Estimates, from a fitted model

Columns: ML-estimated bulk modulus B [gigapascals]; ML-estimated atomic volume [Å³]; ML-estimated T_m [K]; ML-estimated formation enthalpy [eV/atom]
Lu2Se3 55 27 2003 -2.02
Ta2CS [P63/mmc] 230 13.6 2551 -0.89
N4Sc 72 11.8 964 -0.24
Zr2.86N3.4O0.6 220 11.7 2671 -2.06
CaV2MoO8 55 13.4 1482 -2.55
CoH6O6Si 63 8.1 722 -1.53
Fe2.925Ca0.0243Sr0.0567Mg0.069Al1.9Si3O12 180 9.6 1732 -2.76
Ca5P3O9.24Cl3.76H0.3 61 15.3 1411 -2.97